Estimates from a network trained on simulations.

[ML-DFT (r2SCAN)] Si9InGa2 [P21/m, no. 11]: enthalpy of formation = 0.04 eV per atom
[ML-HSE06 on a learned potential's paths] AgVSi2O6 [C2/c, no. 15], interstitial Ag diffusion, ion charge: 1, path: the easiest: migration energy = 0.40 eV